Formula	Space group	Case	Functional	Remark	Result
orthorhombic K2AuP	Cmcm, No. 63	S replacing P (S_P)	ML-DD-RSH-CAM	further charges may be stable	charge-state transition level (+1/0) referenced to the VBM 1.9 eV
P63/mmc TaS2(0001) on Pnma GeS(100)	-	-	ML-r²SCAN+rVV10	this method failed a lab check	work of separation per unit area 0.4 J m-2
Rb2S3(110) (Cmc21)/BaO2(001) (I4/mmm) heterointerface	-	-	ML-r²SCAN+rVV10 with HSE06 band edges	-	barrier height for holes going from Rb2S3 to BaO2 1.2 eV
RbNaIn2Te4	P4/mcc	(211) surface	ML-r²SCAN+rVV10	-	surface energy σ 0.4 J m-2